Surrogate-model predictions

Compound, Symmetry, System, Method, Remark, Result
theta-Al2O3, -, first-neighbour pair formed by a single Fe interstitial and a single F atom replacing O, ML-estimated HSE06, shallow levels aren't counted, ε(+3/+2) above the valence band maximum 1.45 eV
alpha-quartz SiO2, -, vanadium interstitial adjacent to a nitrogen substitutional on oxygen, ML-hybrid DFT (HSE06), shallow levels aren't counted, (0/-) charge transition level above the VBM 7.03 eV
monoclinic ZrO2, P21/c, Ga replacing a Zr atom paired with a Cr atom at an interstitial site, ML-estimated HSE06, shallow levels aren't counted, ε(+1/0) above the valence band maximum 3.03 eV
monoclinic HfO2, -, Fe_i-N_i pair, ML-predicted HSE06, shallow levels aren't counted, transition level above valence band (+2/+1) 2.09 eV